Estimates, from a fitted model

# ML-estimated total thermal conductivity [W/m·K]; ML-estimated enthalpy of formation [eV/atom]
Bi2Ge0.75Ti1.25O7: 1.2 -2.10
Tm2TeO2: 4.0 -3.25
Er2Fe2Lu2Si6O21: 4.8 -3.20
CsSn0.94Ge0.06As: 0.8 -0.46
K2SiSe3: 0.9 -1.16
RbAg5Te3: 0.19 -0.34
GdFe4Sb12: 1.7 -0.22
SbS2: 2.0 -0.25
TbSn3Ru: 10 -0.54
LiErGe3S8: 1.1 -0.94
Rb3TaS4: 0.9 -1.44
CuBiCl2O: 0.79 -1.02
BeAl1.99Cr0.01O4: 31 -3.43
SrCS3: 1.0 -1.07
Rb2C3S2O14: 1.7 -1.59
SrTa2F12: 1.3 -3.56
KRb2BiS6W: 0.61 -0.96
TlAs3F18: 1.2 -2.12
HgP2Se6: 1.1 -0.17
NAs [R3m]: 16 0.17
DyYO3: 3.7 -3.91
Sn0.9Fe0.1Te: 1.3 -0.27
GaAs0.9Bi0.1: 9 -0.36
RbBaCl3: 1.0 -2.66
In8AlMo4: 2.7 -0.02
RbCaI3 [P63/mmc]: 0.62 -1.82
ZnSnAs1.8P0.2: 2.7 -0.25
MoCoSn: 8 -0.03
GaTi2O4: 3.3 -2.86
Eu2Mn2O7: 4.0 -2.69
Ba2PtO4: 2.1 -2.14
CrGeTe0.06Se2.94: 2.3 -0.54